Estimates for ideal, clean interfaces

Within ML-r2SCAN+rVV10, cubic KCl(100) with a cubic Nb3Al2C(100) overlayer (remark: this method failed a lab check: work of separation) is found to have a work of separation of 0.59 J/m².
Within ML-r2SCAN+rVV10, P63/mmc AuSn(10-10) on I41/amd NbBO4(110) (remark: this method failed a lab check: work of separation) is found to have a work of separation of 0.44 J/m².